Surrogate-model predictions

Task: estimate the estimated HSE06 result for a nearest-neighbor pair of a magnesium atom occupying a silicon site and lanthanum at a carbon site in 4H-SiC (remark: shallow levels aren't counted).
Answer: ε(0/-1) − E_V 1.78 eV

Task: estimate the ML-estimated HSE06 result for an interstitial Mn atom immediately neighbouring a single O interstitial in polar orthorhombic HfO2.
Answer: binding energy (positive if they attract) (Mn_i(+4) + O_i(0) → Mn_i–O_i(+4)) 0.33 eV

Q: What does estimated HSE06 give for As at a site normally held by N as a nearest neighbour of the Fe_i defect in wurtzite GaN?
A: The energy lowering upon pairing, As_N(0) + Fe_i(0) → As_N–Fe_i(0) is 0.25 eV.